Estimated by a model fitted to DFT

β-Ga2O3, Fe in place of one Ga atom beside Cd in place of one Ga atom by estimated HSE06 (remark: shallow levels aren't counted) -> location of ε(+1/0) above the valence band edge 0.64 eV
alpha-quartz SiO2 (space group P3221), interstitial Cr paired with a F atom at an interstitial site by ML-HSE06 -> pair binding energy at total charge 0 1.58 eV
MgO (space group Fm-3m), Zr-on-Mg substitution immediately neighbouring the Nb-on-Mg substitution by ML-predicted HSE06 (remark: shallow levels aren't counted) -> +1/0 thermodynamic level (from VBM) 5.44 eV
β-Si3N4, Cd_Si-Zr_Si complex by surrogate HSE06 (remark: shallow levels aren't counted) -> transition level below conduction band (-1/-2) 4.07 eV
m-HfO2, vacancy of Hf next to interstitial Mn by estimated HSE06 (remark: shallow levels aren't counted) -> thermodynamic charge transition level (+1/-1) from the valence band 1.95 eV
wurtzite BeO, Hf atom occupying a Be site next to Ta substituting for Be by ML-HSE06 -> binding energy (positive if they attract) (Hf_Be(0) + Ta_Be(0) → Hf_Be–Ta_Be(0)) 2.27 eV
SiGe, ordered as zinc blende (the real alloy is random), gallium replacing a germanium atom next to lithium in place of one silicon atom by surrogate HSE06 -> binding energy (positive if they attract) (Ga_Ge(-1) + Li_Si(0) → Ga_Ge–Li_Si(-1)) 0.46 eV
wurtzite AlN (space group P63mc), nearest-neighbour pair of the N monovacancy and a single Sn atom replacing Al by ML-predicted HSE06 (remark: shallow levels aren't counted) -> charge transition level (-2/-3) below the conduction band minimum 0.22 eV
alpha-Al2O3, first-neighbour pair formed by one As atom in place of a host O atom and the Co_i defect by ML-predicted HSE06 -> pair binding energy (As_O(+1) + Co_i(+2) → As_O–Co_i(+3)) 0.17 eV
2H-WS2 (space group P63/mmc), Ga on W's site next to Y on W's site by ML-HSE06 -> binding energy with the Fermi level at mid-gap -0.12 eV
hafnon, HfSiO4, N_O-Zn_Si complex by surrogate HSE06 -> binding energy (positive if they attract) (N_O(+4) + Zn_Si(-1) → N_O–Zn_Si(+3)) 4.51 eV
bixbyite Sc2O3, Nb_Sc-V_O pair by surrogate HSE06 (remark: shallow levels aren't counted) -> transition level above valence band (0/-1) 5.17 eV
bixbyite Y2O3, S_i(0) by surrogate r2SCAN -> migration barrier 1.31 eV
crystalline InGaZnO4, with Ga and Zn ordered in rows, complex of B at a Zn site and Sr on the In site by estimated HSE06 -> energy gain upon B_Zn(+1) + Sr_In(0) → B_Zn–Sr_In(+1) 0.58 eV
CuAu-type InGaAs2, Sc_Ga-Be_i complex, an ordered alloy by ML-HSE06 -> binding energy (positive if they attract) (Fermi level at mid-gap) 0.17 eV
4H-SiC, complex of Au in place of one C atom and an O atom occupying a C site by ML-HSE06 -> binding energy (positive if they attract) (Au_C(-1) + O_C(+1) → Au_C–O_C(0)) 2.32 eV